Estimates from a network trained on simulations for known or invented materials:

ML-r2SCAN run on Sc2Fe3Ca (P63/mmc, hexagonal), (0001) face finished: work function = 2.7 eV
ML-r2SCAN run on FeNiAl2 (Fm-3m, cubic), (111) face finished: work function = 4.3 eV
ML-r2SCAN+rVV10 run on RuBi2 (I4/mmm), (310) surface finished: work function = 4.1 eV
ML-r2SCAN run on Co3FeGe2 (Cm), (310) surface finished: work function = 4.6 eV
ML-r2SCAN run on Nb2Ga4C5 (R-3m, rhombohedral), (0001) face finished: work function = 3.9 eV
ML-r2SCAN run on Cr2NiMo3I6 (Pm-3n, cubic), (211) face finished: work function = 4.6 eV
ML-r2SCAN run on Nb2FeP (P21/m, monoclinic), (001) face finished: work function = 3.6 eV
ML-r2SCAN run on Ti3S4 (C2/m), (001) surface finished: work function = 3.8 eV